To the reader: each result here is what a machine-learned model estimates the named functional would give, not a calculation or measurement. Some random noise has been added.

For the segregation energy (negative when the best interface site is more stable than a site inside the semiconductor) for an interface between TaMoN and Si(001) containing Sb on a host lattice site (remark: an idealized interface), the ML-r2SCAN value is about -0.9 eV.
Turning to amorphous Lu0.8Nb0.2O1.7 on Ge(001) with As on the Ge sublattice at the interface (remark: an idealized interface; a learned potential made the glass), the ML-r2SCAN segregation energy (best interface site versus semiconductor bulk, negative values favour pile-up) amounts to -0.6 eV.
For an interstitial F atom at the interface of Ir2Si (Co2Si type) on Ge(110) (remark: an idealized interface), we find the ML-r2SCAN bulk-to-interface transfer energy (dopant energy at the best interface site minus that in the semiconductor) to be about -1.5 eV.
What does ML-r2SCAN give for the solute segregation energy (energy with the dopant at its preferred interface site less that with it in the semiconductor) of interstitial C at an interface site in the Pd/SiGe(001) stack (remark: an idealized interface)? about -2.1 eV.
[ML-r2SCAN] The interface segregation energy (referenced to the dopant inside the semiconductor, negative if the best interface site attracts it) for a single Fe interstitial at the interface of Sb on Si(001) (remark: an idealized interface) is about -0.4 eV.
ML-r2SCAN | an interstitial Cr atom at an interface site in the Nb3Au2/Ge(111) stack (remark: an idealized interface) | dopant segregation energy | about -2.7 eV
Entry for Rh (fcc) on Si(111) with an interstitial Hf atom at the interface (remark: an idealized interface): ML-r2SCAN interfacial dopant segregation energy = -3.3 eV.
The ML-r2SCAN functional places the interface segregation energy for the YRh2 (relaxed from COD 1537870)/SiGe(001) interface with substitutional Ga on the Si site (remark: an idealized interface) at about -1.0 eV.
At the ML-r2SCAN level, the segregation energy (energy change on moving the dopant from inside the semiconductor to its most stable interface site) for a single Sc interstitial at the Mg/Ge(001) interface (remark: an idealized interface) is about -1.1 eV.
Based on ML-r2SCAN, the interface segregation energy (referenced to the dopant inside the semiconductor, negative if the best interface site attracts it) for substitutional Sb on the Si site at the Os (hcp)/Si(001) interface (remark: an idealized interface) is estimated at -1.51 eV.
ML-r2SCAN predicts the segregation energy (energy change on moving the dopant from inside the semiconductor to its most stable interface site) for YTe on Si(111) with one Be atom in place of a host Si atom at the interface (remark: an idealized interface) to be -1.9 eV.
Using ML-r2SCAN, we find that the segregation energy (negative when the best interface site is more stable than a site inside the semiconductor) for the Fe_i defect at the boundary between Si(111) and a film of Ir2Si (remark: an idealized interface) is about -1.5 eV.
